crystal  space group  system  theory  remark  result
Ca2Pt6ZnB  #166  -  ML-r2SCAN  -  plasma frequency ωp 3.63 eV
amorphous Fe79Ta21 oxide  -  -  ML-r2SCAN+rVV10  a learned potential made the glass  gravimetric density 6.10 g/cm3
BaMgIn2Ga  #119  -  ML-r2SCAN, from the Fermi surface  -  directionally averaged Drude plasma energy 3.96 eV
CeTh3S8  #87  -  ML-r2SCAN  -  hole mass 0.95 m_0
LaAuSn  #216  -  ML-r2SCAN  -  optical dielectric constant 24.3
Hg0.5Zn0.5S/Ge on Ge(001)  -  -  ML-HSE06 + SOC  this method failed a lab check  barrier height for holes going from the first layer to the second layer -1.39 eV
Cs4CaZr2  #14  -  ML-r2SCAN, quasi-harmonic to first order  -  direction-averaged linear expansion coefficient αL(300 K) computed with the r2SCAN functional 25.5 ppm/K
Al  P63/mmc  dilute Au solute  ML-r2SCAN  -  E_sol relative to the pure solute element -0.35 eV
SrCuZn2  #63  -  ML-r2SCAN  -  electron-phonon resistivity at 300 K 19.0 micro-ohm cm
Pb7SeBr12  #148  neutral V_Br defect, Br-rich  ML-r2SCAN  -  formation energy E_f 2.79 eV
Pd21Ga8  #88  (Ga_Pd + Pd_Ga) defect complex, charge: 0  ML-r2SCAN  -  site-exchange energy for two neighboring atoms 0.98 eV
Sr4ReAs4  P42/nmc  -  ML-r2SCAN+rVV10  -  bulk modulus B0 48.0 GPa